Estimates, from a fitted model

Columns: ML-estimated low-frequency dielectric constant; ML-estimated energy gap [electron volts]; ML-estimated bulk modulus [GPa]
As2Se2.5S2.5 10, 2.0, 12
InRb3As2O8 8, 4.4, 45
Cr2W2Br2O17 11, 2.6, 27
Sr3O4 13, 3.8, 90
V2AlNaO7 9, 2.9, 68
YCaO3 17, 4.8, 120
tetragonal Ba3O7Ti2 (I4/mmm) 54, 3.3, 120
AlCO3 6.8, 6.3, 130
SnHfSr2O6 19, 4.5, 160
CF0.25Br0.75 4.1, 3.1, 11
EuTiSbO6 22, 3.3, 160
Sr0.75Fe0.25O 15, 1.9, 100
Ca4SmBi3O10 21, 3.3, 68
NaAsMgO4 7.2, 5.4, 72
ZnCr2S3.9Se0.1 10, 1.7, 90
Nb4ZnSe11 16, 0.56, 63